Machine-learning estimates for possibly hypothetical materials (not simulated directly):

| compound | functional | remark | estimated Tauc optical gap [eV] |
|---|---|---|---|
| amorphous Al55Zr25Ba20 oxynitride with 17% N | ML-r²SCAN with HSE06's shift | a learned potential made the glass; this method failed a lab check | 4.20 |
| a-Si26.9Al6.9Y3.7Ba3.3O31.4N27.8 | ML-r²SCAN with HSE06's shift | a learned potential made the glass; this method failed a lab check | 4.78 |
| amorphous La93Hf7 oxide | ML-r²SCAN with HSE06's shift | a learned potential made the glass; this method failed a lab check | 4.92 |
| a-B-Al-Nb-O (cation ratio B:Al:Nb = 46:42:12) | ML-r²SCAN with HSE06's shift | a learned potential made the glass; this method failed a lab check | 4.54 |
| a-Ge-Al-Si-Ga-O (cation ratio Ge:Al:Si:Ga = 47:47:4:2) | ML-r²SCAN with HSE06's shift | a learned potential made the glass; this method failed a lab check | 4.53 |
| a-Ge-Te-Ag (38 at.% Te and 16 at.% Ag, balance Ge) | ML-r²SCAN with HSE06's shift | a learned potential made the glass; this method failed a lab check | 0.27 |
| amorphous Al51Ba49 oxide | ML-r²SCAN with HSE06's shift | a learned potential made the glass; this method failed a lab check | 4.86 |
| a-Zn-Ga-Al-O (cation ratio Zn:Ga:Al = 79:18:3) | ML-r²SCAN with HSE06's shift | a learned potential made the glass; this method failed a lab check | 2.41 |
| amorphous As24Ga26Se32S18 | ML-r²SCAN with HSE06's shift | a learned potential made the glass; this method failed a lab check | 1.60 |
| amorphous Al53Si33B14 oxide | ML-r²SCAN with HSE06's shift | a learned potential made the glass; this method failed a lab check | 6.35 |
| a-Si23.7Al10.3B5.5O39.3N21.2 | ML-r²SCAN with HSE06's shift | a learned potential made the glass; this method failed a lab check | 5.44 |
| a-W-Zr-O (cation ratio W:Zr = 71:29) | ML-r²SCAN with HSE06's shift | a learned potential made the glass; this method failed a lab check | 4.15 |